crystal & method & remark & separation work [J/m²] \\
\hline
Ca(111) on a WO$_3$(−101) substrate & ML-r2SCAN+rVV10 & this method failed a lab check & 3.26 \\
Pt(111) on Ni2Si(101) (Co2Si structure) & ML-r2SCAN+rVV10 & this method failed a lab check & 4.15 \\
Re(0001) on a corundum-type In$_2$O$_3$(0001) substrate & ML-r2SCAN+rVV10 & this method failed a lab check & 1.54 \\
Re(0001) on a Sr-ended SrHfO$_3$(101) substrate & ML-r2SCAN+rVV10 & this method failed a lab check & 1.07 \\
Mg(0001) on a Ta-ended tungsten carbide-type TaN(10−11) substrate & ML-r2SCAN+rVV10 & this method failed a lab check & 2.46 \\
Nb(110) on a NiGe(210) substrate & ML-r2SCAN+rVV10 & this method failed a lab check & 3.44 \\
Mo(110) on a CoSi(110) substrate & ML-r2SCAN+rVV10 & this method failed a lab check & 4.27 \\
CuAu(101) on a Ta-ended tungsten carbide-type TaN(10−11) substrate & ML-r2SCAN+rVV10 & this method failed a lab check & 3.59 \\